crystal, symmetry, system, functional, remark, result
PtO2(C2O4)·3H2O, P21/c, -, ML-r2SCAN+rVV10, -, B_0 32 GPa
triclinic CaCdFe(PO4)2, "P-1, No. 2", -, ML-r2SCAN+U, -, estimated VBM–CBM gap 2.8 eV
hexagonal Be2SiC2, "P63mc, No. 186", "(11-20) surface, from the bulk band edges", ML-r²SCAN, -, ionization energy 5.1 eV
orthorhombic Sr3In2P4, "Pnnm, No. 58", "Mg dopant on an In site, under the most favorable growth conditions for the defect", ML-r2SCAN+rVV10 with HSE06 band edges, further charges may be stable, ΔH_f (E_F = E_VBM + E_g/2) 0.3 eV
1L BiOI contacted by NiSi2(110), -, -, ML-r2SCAN+rVV10 with HSE06 band edges, this method failed a lab check, Schottky barrier height for electrons -0.2 eV
InAlAs2(001)–TiSb2 interface, -, -, ML-r2SCAN with HSE06 band edges, this method failed a lab check, Schottky barrier height for electrons 0.5 eV
monoclinic lanthanum tantalate (LaTaO4), "P2/c, No. 13", "(11-1) surface, from the bulk band edges", ML-HSE, -, ionization energy 7.8 eV
trigonal K3SrNp2O9, "P3m1, No. 156", "(11-20) surface, from the bulk band edges", ML-r2SCAN+U, -, ionization energy 5.4 eV
Ba2Al6O11, P42/mnm, (110) surface, ML-r²SCAN, -, ionization energy 4.8 eV
monoclinic ZnBe2Se3, "Cc, No. 9", "C dopant on a Se site, under the most favorable growth conditions for the defect", ML-r2SCAN with HSE06 band edges, further charges may be stable, ΔH_f (E_F = E_VBM + E_g/2) 2.6 eV
monoclinic cesium dihydrogen phosphite (CsH2PO3), "P21/c, No. 14", native P interstitial, ML-HSE, further charges may be stable, ε(+/0) − E_v 4.3 eV
rhombohedral Li2Ta2SO9, "R3c, No. 161", (01-12) surface, ML-r²SCAN, -, ionization energy 7.7 eV
tetragonal Rb3LiMn2ScF11, "P4/nmm, No. 129", -, ML-r2SCAN+U, without LO-TO splitting, highest Γ-point phonon frequency 547 cm⁻¹
orthorhombic barium antimonate (BaSb2O6), "Cmcm, No. 63", -, ML-r²SCAN, -, r2SCAN-BTE orientationally averaged lattice thermal conductivity at 300 K in the isotopically pure limit 6 W/mK
In2AsP(110)–ScCu interface, -, -, ML-r2SCAN with HSE06 band edges, this method failed a lab check, Schottky barrier height for electrons -0.2 eV
interface of Si0.96875Ge0.03125 with Si0.15625Ge0.84375 on Ge(001), -, -, ML-HSE06+SOC, this method failed a lab check, VBM of the first layer relative to the second layer -0.4 eV
monolayer PbI2 on Sb(01-12), -, -, ML-r2SCAN+rVV10 with HSE06 band edges, this method failed a lab check, Schottky barrier height for electrons 0.0 eV
orthorhombic BiIBrCl, "Imm2, No. 44", -, ML-r2SCAN+rVV10, -, hole mass 1.6 m0
triclinic Nb7Cu4TeO23, "P1, No. 1", at a temperature of 300 K, ML-r²SCAN, -, isotopically pure κ_ph 4 W/mK
interface of In0.125Al0.875As with InAs on AlAs(001), -, -, ML-HSE06+SOC, this method failed a lab check, CBM of the second layer relative to the first layer -0.8 eV
two-layer TaCoTe4, -, -, ML-r2SCAN+rVV10, this method failed a lab check, interfacial work of separation 0.36 J/m^2
non-crystalline boron tantalum oxide (Ta/(B+Ta) = 0.15), -, -, ML-r2SCAN with HSE06's shift, a learned potential made the glass; this method failed a lab check, estimated optical gap E_opt from Tauc extrapolation 5.5 eV
monoclinic PdCrSe4, "C2/m, No. 12", -, ML-r2SCAN+rVV10, without LO-TO splitting, highest Γ-point phonon frequency 268 cm⁻¹
NiCr2Se4, C2/m, -, ML-r²SCAN, -, estimated VBM–CBM gap 0.1 eV
Tl3Cu deposited on a-ZrO2, -, -, ML-r²SCAN, a learned potential made the glass; this method failed a lab check, "Φ_m,eff 3.9 eV"
monoclinic Na3Ba2NpTe6, "C2/m, No. 12", -, ML-r2SCAN+rVV10, -, conduction-band effective mass 2.7 m0
R-3m Bi3Se4(0001) on Pm-3m SrTiO3(100), -, -, ML-r2SCAN+rVV10 with HSE06 band edges, this method failed a lab check, Schottky barrier height for electrons 1.3 eV
"orthorhombic ScGe2(021)/trigonal GeO2(01-11) interface, coincidence cell 3", -, -, ML-r2SCAN+rVV10, this method failed a lab check, separation work 1.7 J/m^2
orthorhombic Ba6MgPd, "Amm2, No. 38", -, ML-r²SCAN, -, intraband plasma frequency 1.4 eV
tetragonal germanium diselenide (GeSe2), "I-42d, No. 122", P dopant on a Se site, ML-HSE, further charges may be stable, ε(0/-) − E_v 1.2 eV
"non-crystalline Ga–Ag–S (31 at.% Ga, 29 at.% Ag and 40 at.% S)", -, -, ML-r2SCAN+rVV10, a learned potential made the glass, ΔE_f -0.4 eV atom⁻¹
non-crystalline SiNaBaPOx (Si:Na:Ba:P = 73:18:4:5), -, -, ML-r²SCAN, a learned potential made the glass, total dielectric constant (electronic + ionic) 5.1